Estimates for ideal, clean interfaces

AgGaTe2(110) (I-42d) on a Rb2PtS2(001) (Immm) substrate; ML-estimated r²SCAN+rVV10; ideal work of separation (W_sep): 0.3 J m⁻²
ZnS(111)B (F-43m) on a Ge2Sb2Te5(0001) (P-3m1) substrate; ML-estimated r²SCAN+rVV10; ideal work of separation (W_sep): 0.4 J m⁻²
Cr5B3(001) (I4/mcm) on a SrO(100) (Fm-3m) substrate; ML-estimated r²SCAN+rVV10 (remark: this method failed a lab check: work of separation); ideal work of separation (W_sep): 1.7 J m⁻²
Zr5Te6(10-11) (P-3m1) on a Ru(0001) (P63/mmc) substrate; ML-estimated r²SCAN+rVV10; ideal work of separation (W_sep): 2.2 J m⁻²
Rh(110) (Fm-3m) on a Mo3Ge(100) (Pm-3n) substrate; ML-estimated r²SCAN+rVV10; ideal work of separation (W_sep): 5.6 J m⁻²
La(111) on ZnWO4(010); ML-estimated r²SCAN+rVV10 (remark: this method failed a lab check: a work of adhesion's change between two substrates); separation work: 1.8 J m⁻²
Fd-3m TiW(110) [bcc (110)] on Cmcm CaAg(001); ML-estimated r²SCAN+rVV10; ideal work of separation (W_sep): 2.2 J m⁻²
Sc3InN(100) (Pm-3m) on an YRh2(111) (Fd-3m) substrate; ML-estimated r²SCAN+rVV10; ideal work of separation (W_sep): 3 J m⁻²